Q: What does ML-HSE give for the (010) face of LiAlH₄·H₂O in #14 (from the bulk band edges)?
A: The E_vac − E_VBM is 7.34 eV.

Q: What does ML-r²SCAN give for mullite-type Al₈O₅(BO₄)(BO₃)₃?
A: The effective mass (holes) is 8.1 m_0.

Task: estimate the ML model of the study of a defect (r2SCAN, against HSE06's band edges, with one trapped carrier's self-interaction removed) result for the point defect Clᵢ in Sr₃Ga₄O₉ in #2 (remark: further charges may be stable).
Answer: energy of formation of the defect with the Fermi energy at the gap centre, in the growth limit that favours it 1.77 eV

Task: estimate the ML-r²SCAN result for melt-quenched amorphous zirconium hafnium barium oxide (Hf/(Zr+Hf+Ba) = 0.26, Ba/(Zr+Hf+Ba) = 0.08) (remark: a learned potential made the glass).
Answer: εs 21.3

Task: estimate the ML-HSE result for Ba₂PdIrO₆ in #87.
Answer: predicted energy band gap 1.09 eV

Q: What does ML-r²SCAN give for CaAl2O4 in C2?
A: The K0 is 85 GPa.

Q: What does ML-r²SCAN give for PrPdIn₅ in #123?
A: The plasma frequency is 5.32 eV.

Q: What does ML-r²SCAN give for the (213̄0) face of thallium magnesium chloride in #194?
A: The surface energy per unit area is 0.18 J m⁻².

Q: What does ML-r2SCAN+rVV10 with HSE06 band edges give for Fm-3m RbF(100) on F-43m ZnS(110)?
A: The valence band discontinuity ΔEv (positive if higher in the film) is -2.32 eV.

Task: estimate the ML-r²SCAN result for Sr₂Ni₂As₂N in #12.
Answer: predicted energy band gap 0.00 eV

Q: What does ML-r²SCAN give for the (110) surface of YCu3Zn2 in Fmm2?
A: The surface energy per unit area is 1.42 J m⁻².

Task: estimate the ML-r2SCAN+rVV10 with HSE06 band edges result for the Ti₂CCl₂/1L-BiOBr contact (remark: this method failed a lab check).
Answer: Schottky barrier Φn -0.09 eV